Estimated by a model fitted to DFT

compound, method, remark, work of separation W_sep [J/m2]
cubic NiSi2 (111) on cubic PbS (111), surrogate r2SCAN+rVV10, this method failed a lab check: work of separation, 0.51
cubic BeTe (110) on cubic ZnS (110), surrogate r2SCAN+rVV10, -, 1.37
tetragonal VNi3 (101) on cubic YNiSb (110), surrogate r2SCAN+rVV10, this method failed a lab check: work of separation, 3.36
hexagonal Tc (0001) on hexagonal WB2 (0001), surrogate r2SCAN+rVV10, -, 5.6
orthorhombic RuSb2 (101) on cubic CdTe (110), surrogate r2SCAN+rVV10, -, 0.87
Nb (110)/molybdenum disilicide-type MoSi2 (101) interface, surrogate r2SCAN+rVV10, "this method has passed no lab check, and failed one on pairs that react", 4.2
tetragonal Ga2Te5 (100) on cubic Li3Sb (111), surrogate r2SCAN+rVV10, -, 0.54
R-3c Al2O3(01-12) on Fm-3m SrF2(111), surrogate r2SCAN+rVV10, -, 1.4
P6/mmm AlB2(10-12) on F-43m InSb(110), surrogate r2SCAN+rVV10, this method failed a lab check: work of separation, 0.95
hexagonal WN (10-12) on cubic LaSb (100), surrogate r2SCAN+rVV10, -, 2.32
Cmcm Y3Ge4(001) on I-42m Cu2ZnGeS4(001), surrogate r2SCAN+rVV10, this method failed a lab check: work of separation, 1.67
tetragonal MnGa (001) on hexagonal Cr2AlC (0001), surrogate r2SCAN+rVV10, -, 4.9